the a-SiO$_{2}$/a-HfO$_{2}$ interface with Be–Ti oxide interlayer (cation ratio 50:50) was studied in ML-r²SCAN (remark: a learned potential made the glass; this method failed a lab check; the HfO2 is largely crystalline), where its threshold voltage shift ΔV$_{th}$ equals 0.03 V.